# ML estimates for real and hypothetical materials (not first-principles results)

Formula & Case & Method & Remark & Result \\
\hline
high-BaSi₂O₅ & Ga replacing Si (Ga_{Si}) & ML-r2SCAN with HSE06 band edges & further charges may be stable & trap level Et − Ev (0/-1) 1.9 eV \\
Si(111) grown on MoO₃(100) & - & ML-r2SCAN+rVV10 with HSE06 band edges & - & VBO (Si − MoO₃) 2.4 eV \\